Surrogate-model predictions (not first-principles results)

ZrRu contact to 3C-SiC(001)
functional: ML-r2SCAN with HSE06 band edges
remark: this method failed a lab check
n-SBH: 0.43 eV

HfC on Si(110), with segregated Pt
functional: ML-r2SCAN with HSE06 band edges
remark: this method failed a lab check
n-SBH: 0.56 eV

purple plague contact to InAlP2(001)
functional: ML-r2SCAN with HSE06 band edges
remark: this method failed a lab check
n-SBH: 1.18 eV

pentaniobium trisilicide contact to gallium nitride (10-10)
functional: ML-r2SCAN with HSE06 band edges
remark: this method failed a lab check
n-SBH: 0.90 eV

Ti3AlC2 on 3C-SiC(110)
functional: ML-r2SCAN with HSE06 band edges
remark: this method failed a lab check
n-SBH: 0.48 eV

NbSn2 contact to 6H-SiC(0001)
functional: ML-r2SCAN with HSE06 band edges
remark: this method failed a lab check
n-SBH: 0.69 eV

ZrNi3 contact to CdZnTe2(110)
functional: ML-r2SCAN with HSE06 band edges
remark: this method failed a lab check
n-SBH: 0.39 eV

Fe3Si on Si(111), with segregated Sb
functional: ML-r2SCAN with HSE06 band edges
remark: this method failed a lab check
n-SBH: 0.29 eV